{"formula": "a-GeAsTe (atomic ratio Ge:As:Te = 22:24:54)", "xc": "an ML model of a learned potential", "mass density ρm [g/cc]": 5.2}
{"formula": "amorphous Si87Ti13 oxynitride with 10% N", "xc": "an ML model of a learned potential", "mass density ρm [g/cc]": 2.4}
{"formula": "a-Ge–Ti–O–N (20.1 at.% Ge, 14 at.% Ti, 61.3 at.% O and 4.6 at.% N)", "xc": "an ML model of a learned potential", "mass density ρm [g/cc]": 3.8}
{"formula": "a-Al–La–O–N (28.9 at.% Al, 13.6 at.% La, 44.8 at.% O and 12.6 at.% N)", "xc": "an ML model of a learned potential", "mass density ρm [g/cc]": 4.3}
{"formula": "amorphous La54S25Sc21 oxide", "xc": "an ML model of a learned potential", "mass density ρm [g/cc]": 5.1}
{"formula": "a-SiSbTeS (atomic ratio Si:Sb:Te:S = 21:12:18:49)", "xc": "an ML model of a learned potential", "mass density ρm [g/cc]": 3.0}
{"formula": "amorphous Sr67Ga20Al13 oxide", "xc": "an ML model of a learned potential", "mass density ρm [g/cc]": 4.2}
{"formula": "a-Te–Sr–Mg–O (20.9 at.% Te, 15.4 at.% Sr, 3.2 at.% Mg and 60.5 at.% O)", "xc": "an ML model of a learned potential", "mass density ρm [g/cc]": 4.5}
{"formula": "a-GaAsTe (atomic ratio Ga:As:Te = 16:34:50)", "xc": "an ML model of a learned potential", "mass density ρm [g/cc]": 5.2}
{"formula": "a-Al–Si–Sc–O–N (20.7 at.% Al, 15.4 at.% Si, 4.5 at.% Sc, 41.7 at.% O and 17.9 at.% N)", "xc": "an ML model of a learned potential", "mass density ρm [g/cc]": 2.9}
{"formula": "a-SiTeSe (atomic ratio Si:Te:Se = 7:8:85)", "xc": "an ML model of a learned potential", "mass density ρm [g/cc]": 4.1}
{"formula": "a-La–Y–Si–O–N (20 at.% La, 12.8 at.% Y, 9.8 at.% Si, 34.4 at.% O and 22.9 at.% N)", "xc": "an ML model of a learned potential", "mass density ρm [g/cc]": 5.3}
{"formula": "amorphous La89Si11 oxide", "xc": "an ML model of a learned potential", "mass density ρm [g/cc]": 5.7}
{"formula": "amorphous Se71Ac29 oxynitride with 18% N", "xc": "an ML model of a learned potential", "mass density ρm [g/cc]": 4.6}
{"formula": "a-GeSe (atomic ratio Ge:Se = 33:67)", "xc": "an ML model of a learned potential", "mass density ρm [g/cc]": 3.9}
{"formula": "a-Si–Ti–O–N (31.9 at.% Si, 3.2 at.% Ti, 54.5 at.% O and 10.4 at.% N)", "xc": "an ML model of a learned potential", "mass density ρm [g/cc]": 2.4}
{"formula": "amorphous Si69Al31 oxynitride with 7% N", "xc": "an ML model of a learned potential", "mass density ρm [g/cc]": 2.4}
{"formula": "a-SiS3", "xc": "an ML model of a learned potential", "mass density ρm [g/cc]": 1.8}
{"formula": "a-GaSbTe (atomic ratio Ga:Sb:Te = 13:4:83)", "xc": "an ML model of a learned potential", "mass density ρm [g/cc]": 5.7}
{"formula": "a-GeAsSeS (atomic ratio Ge:As:Se:S = 23:45:9:23)", "xc": "an ML model of a learned potential", "mass density ρm [g/cc]": 4.0}
{"formula": "a-Si–La–O–N (22.1 at.% Si, 16 at.% La, 49.6 at.% O and 12.4 at.% N)", "xc": "an ML model of a learned potential", "mass density ρm [g/cc]": 4.4}
{"formula": "a-Al–Si–Y–O (24 at.% Al, 9.5 at.% Si, 4.6 at.% Y and 61.9 at.% O)", "xc": "an ML model of a learned potential", "mass density ρm [g/cc]": 3.0}
{"formula": "a-Si–Ta–Y–O–N (24.7 at.% Si, 7 at.% Ta, 5.2 at.% Y, 39.7 at.% O and 23.3 at.% N)", "xc": "an ML model of a learned potential", "mass density ρm [g/cc]": 4.2}
{"formula": "a-Al–Si–Ta–Y–O (11.5 at.% Al, 9.7 at.% Si, 8.3 at.% Ta, 5.2 at.% Y and 65.3 at.% O)", "xc": "an ML model of a learned potential", "mass density ρm [g/cc]": 4.4}